Learned estimates of DFT results

formula & space group & functional & DOS(E$_F$) [per eV per atom] \\
\hline
VGeAs$_2$ & P2$_1$/c & ML-r²SCAN+rVV10 & 0.217 \\
TeRu$_{12}$W$_6$S$_6$O & P2/m & ML-r2SCAN & 0.394 \\